1. LaInGeS4 (P2_1, #4): ML-r2SCAN+rVV10 estimated least direct gap with spin-orbit coupling 1.8 eV
2. Li16Hf2Po3N6 (Immm): ML-DFT-HSE06 estimated least direct gap with spin-orbit coupling 2.1 eV
3. Tl4GeO4 (Cc, #9): ML-r2SCAN+rVV10 estimated least direct gap with spin-orbit coupling 2.1 eV
4. BaPbFe2O6 (R3, #146): ML-DFT-r2SCAN estimated least direct gap with spin-orbit coupling 1.1 eV
5. Li3Ga2F9 (R-3c, #167): ML-DFT-HSE06 estimated least direct gap with spin-orbit coupling 8.6 eV
6. Cs2Ga2Bi2O7 (P-3m1, #164): ML-DFT-r2SCAN estimated least direct gap with spin-orbit coupling 3.8 eV
7. BiICl2 (C2/m): ML-DFT-HSE06 estimated least direct gap with spin-orbit coupling 2.4 eV
8. Ca6Bi3As (P2_1/c, #14): ML-r2SCAN+rVV10 estimated least direct gap with spin-orbit coupling 0.7 eV
9. RbTl2NaI4 (P2/m): ML-r2SCAN+rVV10 estimated least direct gap with spin-orbit coupling 2.8 eV
10. Cs2GaGeAt3Cl12 (Cmcm, #63): ML-DFT-HSE06 estimated least direct gap with spin-orbit coupling 2.3 eV
11. SrPoSe3 (P2_1/m, #11): ML-DFT-HSE06 estimated least direct gap with spin-orbit coupling 0.6 eV
12. GeS (germanium(II) sulfide) (P6_3mc, #186): ML-DFT-HSE06 estimated least direct gap with spin-orbit coupling 2.0 eV
13. AgTlSrF6 (P-31c, #163): ML-DFT-r2SCAN estimated least direct gap with spin-orbit coupling 1.3 eV
14. HfTe2As2Se3 (P2_1, #4): ML-r2SCAN+rVV10 estimated least direct gap with spin-orbit coupling 0.7 eV
15. Sr2MgWN4 (Pmn21): ML-DFT-r2SCAN estimated least direct gap with spin-orbit coupling 2.5 eV
16. Cs3IrCl6 (P21/c): ML-r2SCAN+rVV10 estimated least direct gap with spin-orbit coupling 2.3 eV
17. RuCe2Te4 (P1): ML-DFT-HSE06 estimated least direct gap with spin-orbit coupling 0.8 eV
18. NaTl4Cl5 (C2/m, #12): ML-DFT-HSE06 estimated least direct gap with spin-orbit coupling 3.2 eV
19. Fr3Cs21K8Mg16Sn16 (P2_1/c, #14): ML-DFT-r2SCAN estimated least direct gap with spin-orbit coupling 0.6 eV
20. Rb2BeSiTe4 (I-42m, #121): ML-r2SCAN+rVV10 estimated least direct gap with spin-orbit coupling 1.4 eV
21. Mg2MoO5 (C2/c, #15): ML-GW (G₀W₀@r2SCAN) estimated least direct gap with spin-orbit coupling 4.1 eV
22. SrBeTi2N4 (Cmcm, #63): ML-DFT-r2SCAN estimated least direct gap with spin-orbit coupling 0.7 eV
23. Ca2Zn3Mo6WO22 (C2/c, #15): ML-DFT-HSE06 estimated least direct gap with spin-orbit coupling 1.6 eV
24. KLiHfAs2 (C2/m, #12): ML-r2SCAN+rVV10 estimated least direct gap with spin-orbit coupling 0.6 eV